Estimates from a network trained on simulations (not first-principles results).

| compound | space group | functional | remark | result |
|---|---|---|---|---|
| amorphous La39Si25Al22Mg14 oxide | - | an ML model of a learned potential | - | density 4.4 g/cm³ |
| Pd4InS7 | P-3m1, #164 | ML-PBEsol + spin-orbit coupling | - | phonon-limited resistivity at 300 K 77 μΩ cm |
| V2CrSi2WC2 (001) surface | P4/nmm, #129 | ML-r²SCAN | - | surface energy 1.7 J/m2 |
| amorphous tantalum hafnium yttrium oxide (Ta0.42Hf0.4Y0.18O2.12) | - | ML-r2SCAN+rVV10 | a learned potential made the glass | density 8.1 g/cm³ |
| monolayer Bi2Te3 on Nb(110) | - | ML-r2SCAN+rVV10 with HSE06 band edges | this method failed a lab check | electron barrier -0.6 eV |
| ABW-type CsAlSiO4 | - | ML-r²SCAN | - | bulk modulus 52 GPa |
| Zn2P2S6 | R-3, #148 | ML-r2SCAN and r2SCAN+rVV10 | - | electronic permittivity 6.2 |
| orthorhombic Hf3AlN(001)/rhombohedral Ba3P2O8(0001) interface | - | ML-r2SCAN+rVV10 | this method failed a lab check | work of separation 0.7 J/m² |
| TaW2Ir | P4/nmm | ML-HSE06 | - | estimated band gap 0.0 eV |
| hexagonal YB2(11-20)/W(110) [Im-3m] interface | - | ML-r2SCAN+rVV10 | this method failed a lab check | work of separation 3.8 J/m² |
| tetragonal TiAl3(001)/cubic KMgF3(100) interface | - | ML-r2SCAN+rVV10 | this method failed a lab check | work of separation 0.7 J/m² |
| K2Cr2SnS6 | C2/m, #12 | ML-r2SCAN and HSE06 | - | electronic permittivity 5.5 |